Within ML-r2SCAN+rVV10, melt-quenched amorphous Bi0.9Zr0.1Ox (remark: a learned potential made the glass) is found to have a Young's modulus of 45.0 GPa.
melt-quenched amorphous lanthanum-carbon (40 at.% La and 60 at.% C, 2.413 g/cm3) was studied in ML-r2SCAN+rVV10 (remark: a learned potential made the glass), where its Young's modulus equals 87 GPa.
Within ML-r2SCAN+rVV10, melt-quenched amorphous Mg0.41Al0.38Si0.21Ox (remark: a learned potential made the glass) is found to have a Young's modulus of 118 GPa.
melt-quenched amorphous B0.52Co0.35Fe0.13 was studied in ML-r2SCAN (remark: a learned potential made the glass; the modulus is about 15% above a fully relaxed glass's), where its Young's modulus equals 232 GPa.
Within ML-r2SCAN+rVV10, melt-quenched amorphous S0.44Ge0.4Te0.16 (remark: a learned potential made the glass) is found to have a Young's modulus of 24.0 GPa.
Within ML-r2SCAN, a-Co0.84P0.11Si0.05 (remark: a learned potential made the glass; the modulus is about 15% above a fully relaxed glass's) is found to have a Young's modulus of 161 GPa.
amorphous Si49Y34Ta17 oxynitride with 48% N was studied in ML-r2SCAN+rVV10 (remark: a learned potential made the glass), where its Young's modulus equals 128 GPa.
Within ML-r2SCAN+rVV10, melt-quenched amorphous Ta0.88W0.12Ox (remark: a learned potential made the glass) is found to have a Young's modulus of 81 GPa.
melt-quenched amorphous S0.39Se0.35Ge0.26 was studied in ML-r2SCAN+rVV10 (remark: a learned potential made the glass), where its Young's modulus equals 12.8 GPa.
melt-quenched amorphous Ba0.31Nb0.29Ti0.22Ca0.18Ox was studied in ML-r2SCAN+rVV10 (remark: a learned potential made the glass), where its Young's modulus equals 60 GPa.
melt-quenched amorphous Ge0.4Se0.29Te0.26S0.05 was studied in ML-r2SCAN+rVV10 (remark: a learned potential made the glass), where its Young's modulus equals 23.1 GPa.
Within ML-r2SCAN+rVV10, melt-quenched amorphous In0.66H0.34 (1.720 g/cm3) (remark: a learned potential made the glass) is found to have a Young's modulus of 37.7 GPa.
Within ML-r2SCAN, melt-quenched amorphous Fe0.62Co0.28Te0.1 (remark: a learned potential made the glass; the modulus is about 15% above a fully relaxed glass's) is found to have a Young's modulus of 119 GPa.
amorphous Si51B27Co16Mo6 was studied in ML-r2SCAN (remark: a learned potential made the glass; the modulus is about 15% above a fully relaxed glass's), where its Young's modulus equals 147 GPa.
Within ML-r2SCAN, a-Mo0.62P0.24Si0.14 (remark: a learned potential made the glass; the modulus is about 15% above a fully relaxed glass's) is found to have a Young's modulus of 198 GPa.
melt-quenched amorphous B0.64Si0.19Y0.17Ox was studied in ML-r2SCAN+rVV10 (remark: a learned potential made the glass), where its Young's modulus equals 56 GPa.
Within ML-r2SCAN+rVV10, melt-quenched amorphous In0.83Zn0.09Ge0.08Ox (remark: a learned potential made the glass) is found to have a Young's modulus of 105 GPa.
Within ML-r2SCAN+rVV10, melt-quenched amorphous silicon strontium oxynitride (Si0.61Sr0.39O0.856N0.503) (remark: a learned potential made the glass) is found to have a Young's modulus of 88 GPa.
Within ML-r2SCAN+rVV10, melt-quenched amorphous indium zinc tin oxide (Zn/(In+Zn+Sn) = 0.24, Sn/(In+Zn+Sn) = 0.17) (remark: a learned potential made the glass) is found to have a Young's modulus of 109 GPa.
melt-quenched amorphous S0.4Sb0.38Te0.12Ge0.1 was studied in ML-r2SCAN+rVV10 (remark: a learned potential made the glass), where its Young's modulus equals 21.8 GPa.
melt-quenched amorphous In0.98Mg0.02Ox was studied in ML-r2SCAN+rVV10 (remark: a learned potential made the glass), where its Young's modulus equals 109 GPa.
amorphous Ge33Sb30S37 was studied in ML-r2SCAN+rVV10 (remark: a learned potential made the glass), where its Young's modulus equals 33.3 GPa.
Within ML-r2SCAN+rVV10, melt-quenched amorphous Nb0.78H0.18O0.04 (2.094 g/cm3) (remark: a learned potential made the glass) is found to have a Young's modulus of 125 GPa.
melt-quenched amorphous Bi0.83Y0.12Ba0.05Ox was studied in ML-r2SCAN+rVV10 (remark: a learned potential made the glass), where its Young's modulus equals 41.9 GPa.
melt-quenched amorphous Al0.56Zr0.31Ti0.13Ox was studied in ML-r2SCAN+rVV10 (remark: a learned potential made the glass), where its Young's modulus equals 145 GPa.
melt-quenched amorphous SiNH (atomic ratio Si:N:H = 38:54:8, 2.577 g/cm3) was studied in ML-r2SCAN+rVV10 (remark: a learned potential made the glass), where its Young's modulus equals 195 GPa.
melt-quenched amorphous Zr0.41Ta0.3Ti0.24Ge0.05Ox was studied in ML-r2SCAN+rVV10 (remark: a learned potential made the glass), where its Young's modulus equals 114 GPa.
Within ML-r2SCAN+rVV10, melt-quenched amorphous As0.76S0.11Ti0.07Te0.06 (remark: a learned potential made the glass) is found to have a Young's modulus of 30.8 GPa.
Within ML-r2SCAN+rVV10, amorphous Si40Sr23Co20Ti17 oxide (remark: a learned potential made the glass) is found to have a Young's modulus of 69 GPa.
Within ML-r2SCAN+rVV10, a-La0.39As0.33Bi0.28 (remark: a learned potential made the glass) is found to have a Young's modulus of 44.4 GPa.
Within ML-r2SCAN+rVV10, amorphous B65In19Sb8Sn8 oxide (remark: a learned potential made the glass) is found to have a Young's modulus of 64 GPa.
amorphous In24Se76 was studied in ML-r2SCAN+rVV10 (remark: a learned potential made the glass), where its Young's modulus equals 23.3 GPa.